In place of calculations or measurements, all entries below give a machine-learned model's estimate of what the named method would yield. Some random noise has been added.

Density functional theory with ML-HSE06 puts the neutral-pair binding energy for the Re_Ge substitutional defect next to B on the Si sublattice in SiGe (F-43m) at 0.2 eV.
The short answer is that the ML-HSE06 pair stabilization energy (energy saved by combining two neutral defects into a neutral complex) for β-Ga2O3 with C at a site normally held by O sitting right next to a single S interstitial is about 1.8 eV.
In the ML-HSE06 description of a dopant-vacancy complex of composition BV in Ge with one Li atom in an interstitial position attached, the trap binding energy (last interstitial only, all species neutral, positive if trapped) is 2.1 eV.
Within the ML-r2SCAN approximation, the interfacial work of separation for an overlayer of Ir(111) on KCl(001) (rock salt structure) with C at 1/3 monolayer coverage at the buried interface (remark: not checked against measurements) takes the value 0.2 J/m2.
For reference, the ML-r2SCAN relaxed work of adhesion for the interface between Cr(110) and Zr-ended 211 MAX-type Zr2SnC(0001) containing an amount of S equivalent to 0.81 ML (remark: not checked against measurements) is 2.9 J/m².
[ML-r2SCAN] The solute segregation energy (energy with the dopant at its preferred interface site less that with it in the semiconductor) for Ga occupying one Si site where TaC (rock salt) meets Si(110) (remark: an idealized interface) is -1.05 eV.
Method: ML-r2SCAN+rVV10; property: relaxed work of separation (cost per unit area of detaching the film, with the impurity on the more favourable face); structure: the Cr(110)-on-Si2N2O(010) (sinoite structure) interface carrying 8.1 O atoms per square nanometre (remark: this method failed its lab check); value: 1.90 J/m².
ML-r2SCAN predicts the segregation energy (best interface site versus semiconductor bulk, negative values favour pile-up) for N occupying one Si site where Sr meets Si(110) (remark: an idealized interface) to be about -3.9 eV.
The predicted interface segregation energy for an extra F atom between lattice sites at an interface site in the PdCu3/Si(111) stack (remark: an idealized interface), using ML-r2SCAN, is -0.82 eV.
Our ML-r2SCAN estimate of the impurity-modified work of separation for the interface between Ir(111) and OsB2(110) (ruthenium diboride structure) containing 7.5 atoms/nm² of Al (remark: not checked against measurements) is 2.6 J/m².
With ML-r2SCAN, the segregation energy (energy change on moving the dopant from inside the semiconductor to its most stable interface site) for an interstitial Ru atom at the interface of Si(001) with an overlayer of K (remark: an idealized interface) is -0.56 eV.
Note on TiN(001) deposited over B at 2.0 atoms per nm² on TaN-ended ε-Fe2N-type Ta2N(-12-11) (remark: not checked against measurements): film-substrate work of separation (including relaxation, with the impurity remaining on the surface where it is more stable) with ML-r2SCAN is about 2.9 J/m².
ML-r2SCAN+rVV10 puts the relaxed work of separation (cost per unit area of detaching the film, with the impurity on the more favourable face) for the interface between RuAl(110) and NaCl(110) (rock salt structure) containing F at a dose of 1.1e15 cm^-2 (remark: this method failed a lab check: a work of adhesion's change between two substrates) at 0.3 J/m².
The ML-HSE06 pair binding strength (energy by which the neutral pair lies below its separate neutral constituents) for the 1NN complex of an interstitial Al atom with one Bi atom in place of a host As atom in GaAs (F-43m) is about 0.2 eV.
The value we adopt for the ML-r2SCAN segregation energy (final minus initial energy as the dopant leaves the semiconductor interior for the best interface site) of the Se_Si substitutional defect at the interface of Si(110) with an overlayer of Hf2Cu (remark: an idealized interface) is -1.7 eV.
The ML-r2SCAN number for the interfacial segregation energy (energy at the preferred interface site, taking the semiconductor interior as zero) of a single Bi atom replacing Si located at the Si(001)/Ta2Ni boundary (remark: an idealized interface) is -0.3 eV.
Entry for interstitial Ta located at the Si(111)/Cd boundary (remark: an idealized interface): ML-r2SCAN interface segregation energy (lowest-energy interface site minus semiconductor bulk site) = -1.3 eV.
In this work, the pair binding energy (neutral charge states, negative if unbound) for a complex of the Ni interstitial and the Al_B substitutional defect at nearest-neighbour separation in BN (P63/mmc) at the ML-HSE06 level is 1.8 eV.
